# Approximate values from a learned model for materials that may not exist

With ML-r2SCAN+rVV10, we obtain for orthorhombic Sr3As4 (110) grown on tetragonal CaMoO4 (112) (remark: this method failed a lab check) a work of separation W_sep of 0.76 J m-2.

With ML-r2SCAN+rVV10, we obtain for tetragonal AgInS2 (101) grown on cubic TiPtGe (110), fit 2 (remark: this method failed a lab check) a work of separation W_sep of 1.87 J m-2.

With ML-r2SCAN+rVV10, we obtain for orthorhombic NiFe2O4 (100) [spinel (110)] grown on MAX-phase Ti2AlN (10-10) (remark: this method failed a lab check) a work of separation W_sep of 2.56 J m-2.

Calculations on Pnma BaBr2(100) on Im-3m W(111), fit 4 with ML-r2SCAN+rVV10 (remark: this method failed a lab check) yield a work of separation W_sep of 0.95 J m-2.

Calculations on tetragonal TiAl (110) grown on trigonal CaMg2As2 (0001), fit 2 with ML-r2SCAN+rVV10 (remark: this method failed a lab check) yield a work of separation W_sep of 1.26 J m-2.

Calculations on antifluorite Mg2Si (111) grown on 4H-CdBr2 (0001) [4H polytype] with ML-r2SCAN+rVV10 (remark: this method failed a lab check) yield a work of separation W_sep of 0.31 J m-2.

With ML-r2SCAN+rVV10, we obtain for monoclinic Y2SiO5 (11-1) grown on trigonal Si3N4 (10-10) (remark: this method failed a lab check) a work of separation W_sep of 2.59 J m-2.

Calculations on cubic KCl (110) grown on β-Ta2N (0001), fit 2 with ML-r2SCAN+rVV10 (remark: this method failed a lab check) yield a work of separation W_sep of 0.92 J m-2.

With ML-r2SCAN+rVV10, we obtain for orthorhombic antiperovskite Sr3SiO (100) grown on rhombohedral GaF3 (10-14) (remark: this method failed a lab check) a work of separation W_sep of 2.43 J m-2.

Calculations on rocksaline MgMoN2 (0001) grown on rhombohedral InGaZnO4 (11-20) with ML-r2SCAN+rVV10 (remark: this method failed a lab check) yield a work of separation W_sep of 2.36 J m-2.

With ML-r2SCAN+rVV10, we obtain for I41md NbAs(001) on R-3m Ca2PI(0001), fit 2 (remark: this method failed a lab check) a work of separation W_sep of 0.87 J m-2.

With ML-r2SCAN+rVV10, we obtain for tetragonal Sr4As2O (001) grown on cubic ZnS (110) (remark: this method failed a lab check) a work of separation W_sep of 0.71 J m-2.

With ML-r2SCAN+rVV10, we obtain for cubic SrS (100) grown on hexagonal Sc5Si3 (10-10) (remark: this method failed a lab check) a work of separation W_sep of 1.15 J m-2.

With ML-r2SCAN+rVV10, we obtain for A15 Nb3Au (100) grown on monoclinic TaS3 (10-1) (remark: this method failed a lab check) a work of separation W_sep of 2.62 J m-2.

With ML-r2SCAN+rVV10, we obtain for cubic Si (110) grown on half-Heusler TaRuSb (110) (remark: this method failed a lab check) a work of separation W_sep of 2.81 J m-2.

With ML-r2SCAN+rVV10, we obtain for I-42m Zr3GeO8(101) on Pm-3m TlCl(100) (remark: this method failed a lab check) a work of separation W_sep of 0.71 J m-2.